Wherever a method is named below, the value is a machine-learned estimate of what it would give, not a calculation or measurement. Some random noise has been added.

In ML-HSE06, the pair stabilization energy (energy saved by combining two neutral defects into a neutral complex) associated with substitutional Cl on the C site in the first coordination shell of interstitial Ti in C is 3.87 eV.
Turning to B at a site normally held by Si with one Sn atom in place of a host Zr atom as its nearest neighbour in zircon, ZrSiO4, the ML-HSE06 neutral-pair binding energy amounts to 1.0 eV.
For an extra Mo atom between lattice sites directly beside Zr occupying one Ge site in germanium, the ML-HSE06 neutral-pair binding energy (positive when the pair is more stable than its separate neutral parts) is 2.2 eV.
ML-r2SCAN puts the best-site segregation energy for the Te_Si substitutional defect in the interfacial region of Hf2Ga3/Si(110) (remark: an idealized interface) at -2.7 eV.
For a system consisting of the Pd(111)/RuO2(110) (rutile structure) boundary decorated with 7.7 atoms of C per square nanometre (remark: not checked against measurements), the ML-r2SCAN relaxed interfacial work of separation is about 2.2 J/m2.
Modelling TaN(110) (rock salt structure) coated with Cr(110), with H at 13.5 atoms per nm² at the boundary (remark: not checked against measurements) with ML-r2SCAN, one finds that the interfacial work of separation (both surfaces relaxed, impurity retained by the one that binds it more strongly) is about 2.6 J/m2.
